Properties predicted by machine learning for possibly hypothetical materials.

Compound; Space group; System; Theory; Result
Br4Cl6CuI4Np3; C2/m; 300 K; ML-r2SCAN+rVV10; lattice thermal conductivity κ_pure of isotopically pure material 0.64 W/(m K)
O5PtY2; P21/c; 300 K; ML-r²SCAN; lattice thermal conductivity κ_pure of isotopically pure material 4.0 W/(m K)
BInK5O15V2; R-3; -; ML-r²SCAN; mean κ_lat at 300 K with no phonon–isotope scattering (r2SCAN phonon BTE) 0.90 W/(m K)
BaBeCe2O6; P21/m; -; ML-r²SCAN; mean κ_lat at 300 K with no phonon–isotope scattering (r2SCAN phonon BTE) 2.02 W/(m K)
HgSe; P3221; 300 K; ML-r2SCAN+rVV10; lattice thermal conductivity κ_pure of isotopically pure material 0.72 W/(m K)
HfPt2S6; C2/m; 300 K; ML-r2SCAN+rVV10; lattice thermal conductivity κ_pure of isotopically pure material 26.3 W/(m K)
FrKTe; P4/nmm; -; ML-r2SCAN+rVV10; mean κ_lat at 300 K with no phonon–isotope scattering (r2SCAN phonon BTE) 0.75 W/(m K)
CoMo2NO8; Cmmm; 300 K; ML-r2SCAN+U; lattice thermal conductivity κ_pure of isotopically pure material 8.2 W/(m K)
BrGaO; Pmmn; 300 K; ML-r2SCAN+rVV10; lattice thermal conductivity κ_pure of isotopically pure material 7.6 W/(m K)
AlGaMg2S5; P1; -; ML-r2SCAN+rVV10; mean κ_lat at 300 K with no phonon–isotope scattering (r2SCAN phonon BTE) 8.1 W/(m K)
C7Si4Tm4; C2; temperature: 300; ML-r²SCAN; mean κ_lat at 300 K with no phonon–isotope scattering (r2SCAN phonon BTE) 4.1 W/(m K)
Ag2O4Sr; P21/c; 300 K; ML-r2SCAN+U; lattice thermal conductivity κ_pure of isotopically pure material 6.2 W/(m K)
HgO6V2; Pbcn; 300 K; ML-r²SCAN; lattice thermal conductivity κ_pure of isotopically pure material 2.37 W/(m K)
As4Ga2SnZn; I-42m; -; ML-r²SCAN; mean κ_lat at 300 K with no phonon–isotope scattering (r2SCAN phonon BTE) 22.9 W/(m K)
AgGaS3Zn; C222; 300 K; ML-r²SCAN; lattice thermal conductivity κ_pure of isotopically pure material 2.33 W/(m K)
double perovskite Ca2InNbO6; -; 300 K; ML-r²SCAN; lattice thermal conductivity κ_pure of isotopically pure material 4.5 W/(m K)
tetragonal spinel GeO4Zn2; -; 300 K; ML-r²SCAN; lattice thermal conductivity κ_pure of isotopically pure material 11.2 W/(m K)
CNbO6V; Cm; 300 K; ML-r2SCAN+U; lattice thermal conductivity κ_pure of isotopically pure material 5.3 W/(m K)
NaTlS2; I-42d; -; ML-r²SCAN; mean κ_lat at 300 K with no phonon–isotope scattering (r2SCAN phonon BTE) 1.28 W/(m K)
FOPd; P41212; 300 K; ML-r2SCAN+U; lattice thermal conductivity κ_pure of isotopically pure material 12.3 W/(m K)
BaCa5S6; P-4; 300 K; ML-r2SCAN+rVV10; lattice thermal conductivity κ_pure of isotopically pure material 4.3 W/(m K)
BiInS3; Pm; 300 K; ML-r2SCAN+rVV10; lattice thermal conductivity κ_pure of isotopically pure material 1.62 W/(m K)
FFeMoO4; C2/c; 300 K; ML-r2SCAN+U; lattice thermal conductivity κ_pure of isotopically pure material 3.12 W/(m K)
Ga2Nd2O7Sr; Cmcm; 300 K; ML-r²SCAN; lattice thermal conductivity κ_pure of isotopically pure material 3.3 W/(m K)